Estimates, from a fitted model

Just to confirm, the room-temperature ML-estimated band gap of CdS0.48Se0.52 is 1.79 electron-volts.
Recall: the ML-estimated bandgap of PtS0.6Se1.4 is 0.76 eV.
By comparison, the ML-estimated band gap of Rb2BeCl4 is 7.97 eV.
In addition, the ML-estimated band gap of AlLa2AsO6 is 4.6 electron volts.